Calculated results with some random noise added

alpha-Al2O3, C atom occupying an Al site paired with a La atom occupying an Al site by approximate HSE06 (remark: C_Al–La_Al(-3) has rearranged away from the named sites; the host may rearrange around C_Al(-3)) -> binding energy (positive if they attract) (C_Al(-3) + La_Al(0) → C_Al–La_Al(-3)) 0.69 eV